Estimates from a network trained on simulations for known or invented materials (not first-principles results).

- Hf18 In3 Ni6 Sb4 Tl1 in P1, no. 1: ML-DFT-r2SCAN absorptive part of the interband relative permittivity at 0.5 eV 56
- Ag1 Ca1 Si1 Zn2 in I4̄m2, no. 119: ML-DFT-r2SCAN absorptive part of the interband relative permittivity at 0.5 eV 33
- Bi2 Mg8 Pd1 in C2/m, no. 12: ML-DFT-r2SCAN absorptive part of the interband relative permittivity at 0.5 eV 53
- Sr2Ga3Bi3 in Pmmm: ML-r²SCAN+rVV10 absorptive part of the interband relative permittivity at 0.5 eV 104
- Cr6 Hf4 Mo1 Ru1 in P3̄m1, no. 164: ML-DFT-r2SCAN absorptive part of the interband relative permittivity at 0.5 eV 74
- Ag1 Pt3 in Cmmm, no. 65: ML-DFT-r2SCAN absorptive part of the interband relative permittivity at 0.5 eV 98
- Ag2 P1 Sr2 in C2/m, no. 12: ML-DFT-r2SCAN absorptive part of the interband relative permittivity at 0.5 eV 14
- Zr4Fe16PdRh3 in C2: ML-DFT-r2SCAN absorptive part of the interband relative permittivity at 0.5 eV 84